ML-r2SCAN+rVV10 with HSE06 band edges gives WTe₂(001) (Pmn2₁) on Sr₂ZnN₂(001) (I4/mmm), coincidence cell 2 (remark: this method failed a lab check) an electron barrier height of 1.22 eV.
ML-DD-RSH-CAM gives a S-site vacancy in Ag₂BaS₄Sn (I-4) (remark: further charges may be stable) a (+1/0) charge transition level above the VBM of 0.52 eV.
ML-r2SCAN gives amorphous H36P22N30Ag12 at 2.296 g/cm³ (remark: a learned potential made the glass) a total dielectric constant (electronic + ionic) of 9.4.
ML-HSE06 gives a Nb atom occupying a Ti lattice site in CaO₆Sc₂Ti (R3) (remark: further charges may be stable) a (+1/0) charge transition level above the VBM of 4.31 eV.
ML-r2SCAN gives the In₄Sc₅Zr (100) surface (Pmmm) an E_surf of 1.26 J/m^2.
ML-r2SCAN predicts that AgMg₂Zn₆ (C2/c) has an unscreened plasma frequency of 5.74 eV.
ML-r2SCAN gives an isolated P impurity in niobium metal a solution enthalpy referenced to the pure solute element of -1.41 eV.
an ML model of the study of a defect (r2SCAN, against HSE06's band edges) gives the H interstitial in copper scandium oxide (R-3m) (remark: further charges may be stable) a defect formation energy E_f (EF at midgap, most favorable chemical potentials) of 1.73 eV.
ML-r2SCAN predicts that largely disordered NiZr deposited on a-Al₂O₃, with 2 interfacial O atoms per nm² (remark: a learned potential made the glass; this method failed a lab check) has an eWF of 3.64 eV.
ML-r2SCAN predicts that MnS₃Sc₃Se₇V₃ (R3) has a clamped-ion permittivity ε∞ computed with the r2SCAN functional of 11.5.
ML-r2SCAN+rVV10 with HSE06 band edges predicts that P on S's site in Ag3NbS4 (P-43m) (remark: further charges may be stable) has a (0/-1) charge transition level above the VBM of 0.96 eV.
ML-r2SCAN predicts that the EuMo₆Se₈ (10-11) surface (R-3) has an E_vac − EF of 4.75 eV.
ML-r2SCAN predicts that Cd5In2S8 (P21) (at 300 K) has a lattice thermal conductivity κl in the absence of isotopic disorder of 3.8 W/mK.
ML-r2SCAN gives LuAsO3 (Pnma) a modulus of rigidity of 66 GPa.
ML-HSE06 gives Sc9CSb5O4 (P4/n) a predicted band gap of 0.00 eV.
ML-r2SCAN with HSE06's shift gives Si₀.₅₇Ti₀.₄₃O₁.₁₇N₀.₅₅ glass (remark: a learned potential made the glass; this method failed a lab check) a predicted E_Tauc of 3.52 eV.
ML-r2SCAN gives a-SiO₂/a-HfO₂ (oxide layer: 50% Ba + 50% Nd) (remark: a learned potential made the glass; this method failed a lab check; the HfO2 is largely crystalline) a gate threshold voltage shift of -1.039 V.
ML-r2SCAN+rVV10 predicts that a CdF₂(111) (Fm-3m)/AlAs(110) (F-43m) junction (remark: this method failed a lab check) has a work of interfacial separation of 1.42 J/m^2.
ML-r2SCAN predicts that Rh2(TeO4)3 (P4/mbm) has a low-frequency dielectric constant of 11.3.
ML-r2SCAN predicts that Ca3Ir on amorphous SiO2 (remark: a learned potential made the glass) has an unrelaxed W_sep of 2.44 J/m^2.
ML-r2SCAN gives Al₂O₃-Y₂O₃-La₂O₃ glass (molar ratio 47:29:24) (remark: a learned potential made the glass) a total dielectric constant (electronic + ionic) of 15.6.
ML-r2SCAN gives a single P ↔ V site swap in H₂NaO₈P₂V (C2/c) (charge: 0) an energy required to interchange two atoms on nearby lattice sites of 2.87 eV.
ML-r2SCAN gives AgBa₄F₁₀ (P4/mbm) a B0 of 60 GPa.
ML-HSEsol predicts that YBiSc2(LaO3)4 (P1) has a predicted band gap of 4.55 eV.